Estimates from a network trained on simulations:

When Hf_Pb in Hf3O12Pb4Ti (I4mm) is calculated with an ML model of the study of a defect (r²SCAN, against HSE06's band edges, with one trapped carrier's self-interaction removed) (remark: further charges may be stable), the defect formation energy E_f (EF at midgap, most favorable chemical potentials) is 0.5 eV.